These calculated values have been blurred a little, so none is exact

According to approximate hybrid DFT (HSE06), the complex formed by a substitutional As impurity at the Si site and a substitutional Mg impurity at the Si site in quartz (SiO₂) in No. 154 (remark: the host may rearrange around As_Si–Mg_Si(+1); the host may rearrange around Mg_Si(0)) has an Eb ((As_Si–Mg_Si)• formed from As_Si• + Mg_Si×, > 0 is attractive) of 1.42 eV.
According to approximate hybrid DFT (HSE06), the complex formed by a substitutional Al impurity at the Hf site and a substitutional Y impurity at the Hf site in monoclinic HfO₂ has an Eb ((Al_Hf–Y_Hf)′′ formed from Al_Hf′ + Y_Hf′, > 0 is attractive) of 0.29 eV.
At the approximate hybrid DFT (HSE06) level, the complex formed by a B-on-N antisite defect and a substitutional Be impurity at the B site in h-BN shows an Eb ((B_N–Be_B)′′ formed from B_N′ + Be_B′, > 0 is attractive) of -0.57 eV.
At the approximate hybrid DFT (HSE06) level, the complex formed by a substitutional N impurity at the C site and the Si vacancy in 4H-SiC in No. 186 (remark: N_C–v_Si can rearrange into a lower defect; v_Si can rearrange into a lower defect) shows an Eb ((N_C–V_Si)× formed from N_C• + V_Si′, > 0 is attractive) of 1.73 eV.